Estimated by a model fitted to DFT

[surrogate r²SCAN+rVV10] YbSi2(11-20) deposited on Nb4N5(001): work of separation = 1.6 J m⁻²
[surrogate r²SCAN+rVV10] TiTc(100) deposited on MgIn2S4(100) (remark: this method failed a lab check: work of separation): work of separation = 2.6 J m⁻²
[surrogate r²SCAN+rVV10] Cu(110) deposited on Pd3S(001): work of separation = 2.9 J m⁻²
[surrogate r²SCAN+rVV10] Fm-3m BaF2(111) on Cmc21 Rb2Se3(110): work of separation = 0.3 J m⁻²
[surrogate r²SCAN+rVV10] CaMoO4(001) deposited on SnSb2Te4(0001): work of separation = 0.3 J m⁻²
[surrogate r²SCAN+rVV10] TiC(100) deposited on RuAl(100): work of separation = 5.5 J m⁻²
[surrogate r²SCAN+rVV10] RuAl2(001) deposited on Sc2O2S(0001): work of separation = 0.9 J m⁻²
[surrogate r²SCAN+rVV10] CoAl(110) deposited on LaScO3(001) (remark: this method failed a lab check: work of separation): work of separation = 1.7 J m⁻²
[surrogate r²SCAN+rVV10] Ni3C(11-23) deposited on Li(110): work of separation = 2.5 J m⁻²
[surrogate r²SCAN+rVV10] CaSe(100) deposited on NaCl(110): work of separation = 0.3 J m⁻²
[surrogate r²SCAN+rVV10] ScNi2(111) deposited on LuNiSb(110) (remark: this method failed a lab check: work of separation): work of separation = 2.9 J m⁻²
[surrogate r²SCAN+rVV10] Zr2Ni(101) deposited on Sm2O2Te(101) (remark: this method failed a lab check: work of separation): work of separation = 2 J m⁻²